{"formula": "NaZr2Sn3TaO13", "sg": "P21", "xc": "ML-hybrid DFT (HSE06)", "predicted bandgap [eV]": 4.56}
{"formula": "Rb4NaPu3O12", "sg": "R-3", "xc": "ML-hybrid DFT (HSE06)", "predicted bandgap [eV]": 2.42}
{"formula": "Y2CI2", "sg": "R-3m", "xc": "ML-GW (G0W0@HSE06)", "predicted bandgap [eV]": 1.51}
{"formula": "C14H13NO6Zn", "sg": "P-1", "xc": "ML-hybrid DFT (HSE06)", "predicted bandgap [eV]": 4.08}
{"formula": "Tl2O3", "sg": "Ia-3", "xc": "ML-DD-RSH-CAM", "predicted bandgap [eV]": 0.98}
{"formula": "Hf13O24", "sg": "P-1", "xc": "ML-hybrid DFT (HSE06)", "predicted bandgap [eV]": 1.81}
{"formula": "Ba2ZnWO6", "sg": "Fm-3m", "xc": "ML-DD-RSH-CAM with spin-orbit coupling", "predicted bandgap [eV]": 5.51}
{"formula": "KNaTl2Cd2F8", "sg": "I4mm", "xc": "ML-hybrid DFT (HSE06)", "predicted bandgap [eV]": 5.01}